Rough figures, taken from calculations and perturbed at random.

Based on approximate r2SCAN meta-GGA, the (0/−1) charge transition level above the VBM for Be on Si's site next to Mg on Si's site in 4H-SiC (P63mc) is estimated at about -0.1 eV.
For migration of the S interstitial in fluorite-type CaF2 (#225, -2 charge state) (remark: r2SCAN's barrier changed by -0.87 eV from the smaller supercell to the larger, so it may not be converged in the cell's size; In r2SCAN a form with the displaced host atom further from the guest, or the host further rearranged, lies up to 0.8 eV below the lowest compact form; The lowest form's or the saddle's largest moves, in the smaller cell and then in HSE06, add up to over 0.8 Å, so HSE06's value is less sure), approximate r2SCAN meta-GGA gives the 3D migration energy Em (upper bound) as about 0.1 eV.
With the approximate PBE0 functional, the metastable (−1/−2) charge transition level above the VBM for a Mg substitutional on Hf (Mg_Hf) in monoclinic HfO2 works out to about 1.4 eV.
System: a tetragonal BaTiO3(110)/tetragonal Ga2AsP(100) [zincblende (110)] junction; functional: approximate r²SCAN+rVV10 with HSE06 band edges; conduction band offset (BaTiO3 relative to Ga2AsP): -1.56 eV.
With exchange and correlation described by approximate HSE06 hybrid DFT, the E_bind (neutral pair from neutral constituents, energy released on pairing) for a B–C defect pair (B_Si–C_i) in diamond cubic Si is 1.67 eV.
Turning to an Au–H defect pair (Au_Si–H_i) in diamond cubic Si (#227), the approximate HSE06 hybrid DFT E_bind (neutral pair from neutral constituents, energy released on pairing) amounts to about 1.40 eV.
Turning to migration of the Zn interstitial in diamond-cubic C (#227, neutral) (remark: At the lowest form the closed shell isn't the lowest electronic state; In r2SCAN, at the lowest form, the triplet lies only -0.04 eV from the closed shell before it relaxes, and no path was calculated in it), the approximate r2SCAN meta-GGA migration energy (Em) parallel to [1 0 -1] amounts to 2.0 eV.
In the approximate HSE06 hybrid DFT description of a C-vacancy complex (C_Si–V_Si) in diamond cubic Si (#227) (remark: the host may rearrange around v_Si(-2)), the E_bind ((C_Si-V_Si)[−2] from C_Si[0] + V_Si[−2], energy released on pairing) is about 0.23 eV.
For a nitrogen–silicon divacancy (V_N–V_Si) in β-Si3N4 (#176) (remark: v_N–v_Si(-4) may not be converged; at or just beyond a band edge in HSE06), approximate r2SCAN meta-GGA gives the (−3/−4) charge transition level above the VBM as 5.44 eV.
In the approximate r²SCAN+rVV10 with HSE06 band edges description of Cmcm Pd3Te2(021) on Ibam SiSe2(100) (remark: this method failed a lab check: a barrier's change between two metals on one substrate), the p-type SBH is 1.3 eV.
Within approximate r²SCAN+rVV10, the work of separation for a rhombohedral MoS2(0001)/tetragonal SrWO4(101) junction comes to 0.34 J/m2.
